Surrogate-model predictions

Q: What does ML-r²SCAN+rVV10 give for cubic PbS(100) with a bcc Ta(110) overlayer (remark: this method failed a lab check: work of separation)?
A: The work of separation is 3.05 J/m^2.

Task: estimate the ML-r²SCAN+rVV10 result for rock-salt LiF(100) with a hexagonal Hf(0001) overlayer (remark: this method failed a lab check: work of separation).
Answer: work of separation 0.61 J/m^2

Q: What does ML-r²SCAN+rVV10 give for A-type sesquioxide-structured La2O3(0001) with a Tl(0001) overlayer (remark: this method failed a lab check: a work of adhesion's change between two substrates)?
A: The work of separation is 0.46 J/m^2.

Task: estimate the ML-r²SCAN+rVV10 result for Ag(001) on ZrSi(210) (FeB structure) (remark: this method has passed no lab check, and failed one on pairs that react).
Answer: work of separation 2.14 J/m^2

Q: What does ML-r²SCAN+rVV10 give for tetragonal ZrS(001) with a rhombohedral Sb(0001) overlayer?
A: The work of separation is 0.48 J/m^2.

Q: What does ML-r²SCAN+rVV10 give for rhombohedral Al4C3(0001) with a cubic BAs(111)B overlayer?
A: The work of separation is 1.89 J/m^2.

Q: What does ML-r²SCAN+rVV10 give for trigonal SiO2(10-10) with a rhombohedral Bi4Se3(0001) overlayer (remark: this method failed a lab check: work of separation)?
A: The work of separation is 1.07 J/m^2.

Q: What does ML-r²SCAN+rVV10 give for orthorhombic BaAg2(011) with a cubic FeCo(110) overlayer?
A: The work of separation is 1.98 J/m^2.

Task: estimate the ML-r²SCAN+rVV10 result for hexagonal Hf(0001) with an orthorhombic RuB2(110) overlayer.
Answer: work of separation 5.47 J/m^2

Q: What does ML-r²SCAN+rVV10 give for I4/m Ti4O5(001) on C2/m CuNbO3(110) (remark: this method failed a lab check: work of separation)?
A: The work of separation is 1.77 J/m^2.

Task: estimate the ML-r²SCAN+rVV10 result for TiSi2(111) [Fddd] with a tetragonal Ta2Ni(101) overlayer.
Answer: work of separation 5.4 J/m^2

Task: estimate the ML-r²SCAN+rVV10 result for cubic BAs(100) with a cubic Ni3Ge(100) overlayer (remark: this method failed a lab check: work of separation).
Answer: work of separation 4.12 J/m^2

Task: estimate the ML-r²SCAN+rVV10 result for hexagonal WB2(0001) with a cubic Laves phase PrPt2(110) overlayer.
Answer: work of separation 4.01 J/m^2

Task: estimate the ML-r²SCAN+rVV10 result for Fm-3m Rh(100) on Pm-3n Nb3Ge(100).
Answer: work of separation 5.37 J/m^2

Task: estimate the ML-r²SCAN+rVV10 result for fluorite-structured CaF2(111) with a Pb(001) overlayer (remark: this method failed a lab check: a work of adhesion's change between two substrates).
Answer: work of separation 0.27 J/m^2

Task: estimate the ML-r²SCAN+rVV10 result for P63/mmc PdTe(10-10) on I4/mmm Pa(110).
Answer: work of separation 2.93 J/m^2